Estimates for ideal, clean interfaces

ML-r2SCAN+rVV10 run on tetragonal TaO2 (100)/tetragonal Mo5Ge3 (101) finished: work of separation (WoS) = 2.1 J/m^2
ML-r2SCAN+rVV10 run on P4/nmm ZrSiSe(001) on I-4 Cu2ZnSnS4(100) (remark: this method failed a lab check: work of separation) finished: work of separation (WoS) = 0.2 J/m^2
ML-r2SCAN+rVV10 run on P-31m Ta2N(10-10) on P42/n Nb3Si(110) finished: work of separation (WoS) = 4.8 J/m^2
ML-r2SCAN+rVV10 run on Fm-3m Fe3Al(110) on I-42d CuGaSe2(110) (remark: this method failed a lab check: work of separation) finished: work of separation (WoS) = 2 J/m^2